Approximate values: calculated results with some random noise added.

The approximate r2SCAN meta-GGA prediction for the energy relative to the main interface site (in place of Ge, in the interior of Ge) of Tl incorporated on Ge or Si sites at the boundary between the Ge layer and the underlying Si(111) (incorporated dose: 1.95x10^14 at/cm2) is 0.0 eV.
The approximate HSE06 hybrid DFT prediction for the energy relative to the main interface site (in place of Ga, in the interior of In0.5Ga0.5P) of a substitutional Mg impurity (Ga or In site) at the In0.5Ga0.5P/GaAs(001) interface (incorporated dose: 1.56x10^14 at/cm2) is about 0.13 eV.
The approximate HSE06 hybrid DFT data give the energy relative to the main interface site (as an interstitial, in the interior of Ge) for F as an interstitial at the interface of Ge on Si(111) (1.95×10¹⁴ per cm²) (remark: another sort of site lies lower) as 0.01 eV.
At the approximate r2SCAN meta-GGA level, the energy relative to the main interface site (in place of Ge, in the interior of Si0.75Ge0.25) for Sn substituting for Ge or Si at the Si/Si0.75Ge0.25(001) interface (incorporated dose: 1.66x10^14 at/cm2) (remark: the alloy is an ordered stand-in) is about 0.0 eV.
If approximate r2SCAN meta-GGA is used for a substitutional Cd impurity (Ga or In site) at the In0.5Ga0.5P/GaAs(001) interface (incorporated dose: 1.56x10^14 at/cm2), the resulting energy relative to the main interface site (in place of Ga, in the fourth atomic layer of GaAs) is about 0.04 eV.
Approximate HSE06 hybrid DFT | In in place of Ge or Si at the interface of Si0.75Ge0.25 on Si(001) (1.69×10¹⁴ per cm²) (remark: the alloy is an ordered stand-in) | energy relative to the main interface site (in place of Si, in the first atomic layer of Si0.75Ge0.25) | about 0.03 eV
For the Ge/Si0.25Ge0.75(001) heterojunction with an interfacial Ge or Si atom replaced by N (incorporated dose: 1.59x10^14 at/cm2) (remark: another sort of site lies lower; the alloy is an ordered stand-in), the energy relative to the main interface site (in place of Ge, in the third atomic layer of Si0.25Ge0.75) at the approximate r2SCAN meta-GGA level of theory is 0.04 eV.
